Surrogate-model predictions

Crystal	Theory	W$_{sep}$ [J m⁻²]
Ni$_{3}$S$_{2}$(10-11)/NbSe$_{2}$(0001) interface	ML-predicted r2SCAN+rVV10	0.63